ML estimates for real and hypothetical materials (not first-principles results).

Lu$_2$SrO$_4$ (Pnma) was studied in ML-r2SCAN, where its static dielectric constant equals 17.1.
AmAl$_2$S$_4$ (Cccm) was studied in ML-r2SCAN+rVV10, where its static dielectric constant equals 9.3.
PaLiNaS$_3$ (P2$_1$/m) was studied in ML-r2SCAN and r2SCAN+rVV10, where its static dielectric constant equals 12.9.
Within ML-r2SCAN+U and HSE06, V$_2$S$_3$O$_{12}$ (P2$_1$2$_1$2$_1$) is found to have a static dielectric constant of 7.3.
InScN2 (Pmc21) was studied in ML-r2SCAN, where its static dielectric constant equals 12.3.
Within ML-r2SCAN, PmP$_2$O$_6$Br (C2/m) is found to have a static dielectric constant of 7.7.
Within ML-r2SCAN, Ag$_2$CuO$_4$Se (P2$_1$/m) is found to have a static dielectric constant of 10.5.
Cu$_3$Al$_2$Y$_3$S$_9$ (Pma2) was studied in ML-r2SCAN, where its static dielectric constant equals 12.9.
NbYO$_4$ (P2/c) was studied in ML-HSE06, where its static dielectric constant equals 17.5.
Within ML-r2SCANh, Si$_4$As$_2$O$_{11}$ (P1) is found to have a static dielectric constant of 4.83.
InTl$_3$Mg$_4$F$_{20}$ (R$\bar{3}$) was studied in ML-r2SCAN, where its static dielectric constant equals 7.1.
Within ML-r2SCAN and HSE06, La3Y2Sc4Fe6O20 (Cc) is found to have a static dielectric constant of 25.7.
GaLiK$_2$As$_2$ (Cmce) was studied in ML-HSEsol, where its static dielectric constant equals 11.5.
Within ML-r2SCAN+U and HSE06, WCa$_2$TeO$_8$ (P2) is found to have a static dielectric constant of 11.7.
Within ML-r2SCAN, AlPrO$_3$ (P2$_1$/c) is found to have a static dielectric constant of 13.7.
Within ML-r2SCAN and r2SCAN+rVV10, SnZr$_2$O$_6$ (Pbcn) is found to have a static dielectric constant of 19.7.
Pb$_{12}$O$_{17}$ (P$\bar{1}$) was studied in ML-r2SCAN, where its static dielectric constant equals 26.3.
Within ML-r2SCAN, BaTb2O4 (Pnma) is found to have a static dielectric constant of 18.6.
trirutile NiTa$_2$O$_6$ was studied in ML-r2SCAN+U and HSE06, where its static dielectric constant equals 29.5.
SnSr$_5$Te$_6$ (C2/m) was studied in ML-r2SCAN and r2SCAN+rVV10, where its static dielectric constant equals 19.0.
Tl$_2$Te$_2$S (Imm2) was studied in ML-r2SCAN and r2SCAN+rVV10, where its static dielectric constant equals 35.4.
Within ML-r2SCAN, MgTb2ZnO5 (P-1) is found to have a static dielectric constant of 17.7.
Within ML-HSE06, Al$_2$Si$_2$O$_7$ (P2$_1$/c) is found to have a static dielectric constant of 6.7.
Within ML-r2SCAN and PBEsol+U, SrBi2MnS5 (I4/mcm) is found to have a static dielectric constant of 58.4.